Formula & Symmetry & Case & Functional & Remark & Result \\
\hline
Sc4SiTe4 & C2/m & neutral V(Te) center, at the Te-rich extreme & ML-r²SCAN+rVV10 & - & formation energy 3.13 eV \\
CaCo2GeO6 & C2/m & - & ML-HSE06 & - & electronic permittivity 4.04 \\
YScO3 (001) [Pnma] on NaInS2 (10-11) [R-3m] & - & - & ML-r²SCAN+rVV10 & this method failed a lab check & work of separation 0.77 J/m² \\
Hg3TeS2F6 & P-3m1 & - & ML-r²SCAN+rVV10 & - & hole mass 1.33 m_e \\